In place of calculations or measurements, all entries below give a machine-learned model's estimate of what the named method would yield. Some random noise has been added.

For substitutional Co on the Ge site neighboring substitutional O on the Si site in zinc-blende SiGe (F-43m, ordered alloy structure), the binding energy Eb for neutral pair from neutral constituents (positive means attraction) expected from estimated DFT-HSE06 is about 1.62 eV.
Estimated r2SCAN+rVV10 | RuAl(110) on NaCl(110) with F at a coverage of 1/2 ML where the two meet (remark: this method failed a lab check: a work of adhesion's change between two substrates) | relaxed work of adhesion | 0.53 J m-2
For the segregation energy for an extra W atom between lattice sites at the buried interface of RhGe-covered Si(001) (remark: an idealized interface), the estimated DFT-r2SCAN value is -1.72 eV.
Going by estimated DFT-HSE06, the association energy for neutral defects (positive = bound) for chlorine replacing oxygen adjacent to a cobalt interstitial (Cl$_{O}$–Co$_{i}$) in tetragonal strontium titanium trioxide should be about 0.2 eV.
At the estimated r2SCAN+rVV10 level, the film-substrate work of separation (including relaxation, with the impurity remaining on the surface where it is more stable) for Nb(110) deposited over N at 2/3 monolayer coverage on NaCl(110) (remark: this method failed a lab check: a work of adhesion's change between two substrates) is 0.7 J m-2.
For the pairing energy for neutral pair from neutral constituents (positive = bound) of the (Ni_Ge + Br_Ge) complex in diamond-cubic Ge, estimated DFT-HSE06 yields 1.8 eV.
This section concerns the Ir(001)/IrO2(101) stack with an amount of C equivalent to 2/3 ML between the layers (remark: this method has passed no lab check, and failed one on pairs that react), whose interfacial work of separation (both surfaces relaxed, impurity retained by the one that binds it more strongly) in estimated r2SCAN+rVV10 is about 2.8 J m-2.
When a single Hf interstitial bound to a complex of one vacancy and one In on adjoining lattice sites in diamond-cubic Ge (Fd-3m) is treated with estimated DFT-HSE06, the incremental binding energy (separate cluster and interstitial minus the combined complex, all neutral) is 2.6 eV.
[estimated r2SCAN+rVV10] The work of separation (relaxed, with the impurity staying on whichever surface gives the lower energy) for KTaO3(110) covered first with Cl at an areal density of 11.2 nm^-2 and then with Ni(111) (remark: this method failed a lab check: a work of adhesion's change between two substrates) is 0.4 J m-2.
For the first-neighbour pair formed by the Br-on-Se substitution and one Al atom in place of a host Mo atom in 1L-MoSe2, the pair binding strength (energy by which the neutral pair lies below its separate neutral constituents) expected from estimated DFT-HSE06 is 2.5 eV.
The binding energy E$_{b}$ (isolated defects minus complex) for neutral defects that estimated DFT-HSE06 assigns to Mn on Si's site next to interstitial S in zinc-blende SiGe (F-43m, an ordered alloy) is about 1.2 eV.
Note on the FeGe (FeSi type)/Ge(110) interface with one Nb atom in an interstitial position (remark: an idealized interface): segregation energy (minimum dopant energy over interface sites minus its energy within the semiconductor) with estimated DFT-r2SCAN is about -4.16 eV.
For an interface holding 5.9e14 Mg atoms per square centimetre between Zn(0001) and W-terminated WC(0001) (remark: this method has passed no lab check, and failed one on pairs that react), the estimated r2SCAN+rVV10 relaxed separation work (lower of the values for leaving the impurity on the film or on the substrate) is 2.6 J m-2.
Next is vanadium in an interstitial position adjacent to a Re-for-Al substitution in θ-Al2O3 (C2/m), where estimated DFT-HSE06 puts the binding energy E_b (neutral defects, positive = bound) at 3.1 eV.
As for the Li_i–Ti_i center in elemental silicon-I, the binding energy (positive if they attract) (between neutral defects) with estimated DFT-HSE06 comes out at about 0.8 eV.
For the segregation energy per dopant atom for substitutional C at the interface between TiAl and Si(001) (remark: an idealized interface), the estimated DFT-r2SCAN value is -1.2 eV.
What does estimated DFT-r2SCAN give for the relaxed film-substrate work of separation of a layer of Ca(111) on a substrate of ScB2(10-11) with 5.6 atoms/nm² of B sandwiched between them (remark: not checked against measurements)? 2.0 J m-2.
